1. Al₄SbAsSe₂ (P3̄m1), temperature: 300: ML-r²SCAN+rVV10 r2SCAN-BTE orientationally averaged lattice thermal conductivity at 300 K in the isotopically pure limit 16 W/mK
2. PtAu₂In₄ (P1̄), (11̄0) surface: ML-DFT (r2SCAN) DFT-r2SCAN NH₃ adsorption energy -0.7 eV
3. Sr₃(BH₄)₃(BO₃) (Cmc2₁), interstitial Sr diffusion, ion charge: 2, path: the easiest: ML-HSE06 on a learned potential's paths migration energy barrier 2.0 eV
4. bcc W, dilute Ag dopant: ML-DFT (r2SCAN) ΔH_sol (elemental solute reference) 2.7 eV
5. Ba₂HfSe₄ (I4/mmm), (101) surface, from the bulk band edges: ML-hybrid DFT (HSE06) VBM depth below vacuum 5.0 eV
6. amorphous As14Si11S75: ML-r²SCAN+D3 (remark: a learned potential made the glass) estimated bandgap without tail states 2.4 eV
7. amorphous Ti0.9Ba0.1O1.63N0.18 on Ge: ML-r²SCAN with hybrid band edges (remark: a learned potential made the glass; this method failed a lab check) CBO (insulator relative to the semiconductor) 1.2 eV
8. Rb₂KLaCl₆ (P2₁/c): ML-r²SCAN+rVV10 average electron effective mass 38 m₀
9. CsCuGeS₄ (P4₂/mnm): ML-r²SCAN+rVV10 r2SCAN-BTE orientationally averaged lattice thermal conductivity at 300 K in the isotopically pure limit 1.1 W/mK
10. C₅H₇CdCl₂NO₂ (P2₁2₁2₁), (001) surface, from the bulk band edges: ML-r²SCAN+rVV10 VBM depth below vacuum 7.1 eV
11. TiN/Si (111) Schottky junction, with interfacial Se: ML-DFT (r2SCAN) interfacial energy 1.5 J/m^2
12. largely disordered Mo₃Pt on an a-SiO₂ substrate: ML-DFT (r2SCAN) (remark: a learned potential made the glass; this method failed a lab check) eWF 4.3 eV